Neural-network predictions

ML-r2SCAN meta-GGA predicts that the (102) surface of SrMnAsH (P4/nmm) has a specific surface energy of 0.7 J/m^2.
ML-r2SCAN meta-GGA predicts that the (11-1) surface of TaHf11N16 (Pm) has a specific surface energy of 1.6 J/m^2.
ML-r²SCAN+rVV10 gives the (001) surface of ZnHg3Se4 (I-42m) a specific surface energy of 0.3 J/m^2.
ML-r2SCAN meta-GGA predicts that the (210) surface of Sm$_{3}$N$_{4}$ (P4/mcc) has a specific surface energy of 1.0 J/m^2.
ML-r²SCAN+rVV10 predicts that the (01-1) surface of RuC3Cl2 (P-1) has a specific surface energy of 0.2 J/m^2.
ML-r2SCAN meta-GGA gives the (01-18) surface of Zr6GePdPt (R-3m) a specific surface energy of 1.8 J/m^2.
ML-r2SCAN meta-GGA gives the (100) surface of TbTh$_{3}$ (Pm$\bar{3}$m) a specific surface energy of 1.1 J/m^2.
ML-r²SCAN+rVV10 gives the (010) surface of Hg3MgTe4 (Pmn21) a specific surface energy of 0.2 J/m^2.
ML-DFT (PBEsol) gives the (011) surface of Sc$_{2}$Sb$_{2}$O(PO$_{4}$)$_{2}$ (P2$_{1}$/c) a specific surface energy of 0.5 J/m^2.
ML-r2SCAN meta-GGA predicts that the (10-11) surface of CaMg2Al (R-3m) has a specific surface energy of 0.8 J/m^2.
ML-r2SCAN meta-GGA gives the (110) surface of NaSrBO$_{3}$ (P2$_{1}$/c) a specific surface energy of 0.7 J/m^2.
ML-r2SCAN meta-GGA predicts that the (001) surface of CsRb$_{2}$PtO$_{4}$ (Immm) has a specific surface energy of 0.3 J/m^2.
ML-r2SCAN meta-GGA predicts that the (01-15) surface of YNi2Al (R-3m) has a specific surface energy of 1.6 J/m^2.
ML-r2SCAN meta-GGA predicts that the (101) surface of Mg$_{2}$Nb$_{4}$Cu$_{5}$Ag$_{5}$ (I4/mmm) has a specific surface energy of 1.6 J/m^2.
ML-r2SCAN meta-GGA predicts that the (116) surface of Sr2Mg2In2N (I41/amd) has a specific surface energy of 0.8 J/m^2.
ML-r2SCAN meta-GGA gives the (102) surface of Ba3Bi2Ga6 (Pmmn) a specific surface energy of 0.6 J/m^2.